{"formula": "PtS", "sg": "P42/m", "xc": "ML-r2SCAN meta-GGA", "hole polaron binding energy [meV]": 2.1}
{"formula": "ordered Mg0.75Cd0.25Te", "sg": "P-43m", "xc": "ML-r2SCAN+rVV10 and r2SCAN", "hole polaron binding energy [meV]": 35}
{"formula": "Fe2MoO6", "sg": "P42/mnm", "xc": "ML-r2SCAN meta-GGA", "hole polaron binding energy [meV]": 162}
{"formula": "AsOF", "sg": "Pnma", "xc": "ML-r2SCAN+rVV10 and r2SCAN", "hole polaron binding energy [meV]": 229}
{"formula": "NaSi2As3", "sg": "Cc", "xc": "ML-r2SCAN meta-GGA", "hole polaron binding energy [meV]": 12}
{"formula": "ordered Ga0.75In0.25P", "sg": "P-43m", "xc": "ML-r2SCAN meta-GGA", "hole polaron binding energy [meV]": 11}
{"formula": "Sr3MgSiN4", "sg": "Pnna", "xc": "ML-r2SCAN meta-GGA", "hole polaron binding energy [meV]": 165}
{"formula": "Cs2Mo2O7", "sg": "P-1", "xc": "ML-r2SCAN meta-GGA", "hole polaron binding energy [meV]": 348}